B in Ni at 850 K
functional: ML-DFT-r2SCAN
ΔG$_{seg}$ at grain boundaries: -1.6 eV

amorphous Ba-Si-Zr-O (cation ratio Ba:Si:Zr = 74:13:13)
functional: ML-r2SCAN+rVV10
remark: a learned potential made the glass
density (d): 5.2 g/cm^3

La$_2$O$_2$(O$_2$) in C2/m
functional: ML-r2SCAN0
enthalpy of formation: -3.2 eV/atom

amorphous Ge-S-Te (22 at.% S and 16 at.% Te, balance Ge)
functional: ML-r2SCAN with HSE06's shift
remark: a learned potential made the glass; this method failed a lab check
estimated Tauc optical gap: 0.4 eV

amorphous Se-Ge-Te-Ga (14 at.% Ge, 14 at.% Te and 10 at.% Ga, balance Se)
functional: ML-r2SCAN+D3
remark: a learned potential made the glass
formation energy per atom (ΔE$_f$): -0.2 eV/atom

CeFeH$_5$ in Immm, (001) face
functional: ML-DFT-r2SCAN
specific surface energy: 0.9 J m⁻²

Ba$_4$CuAgO$_7$ in P1
functional: ML-r2SCAN+rVV10
bulk modulus K: 84 GPa

Na$_{16}$Sr$_2$Mg$_9$NF$_{35}$ in Imm2
functional: ML-DFT-HSE06
estimated E$_g$: 3.4 eV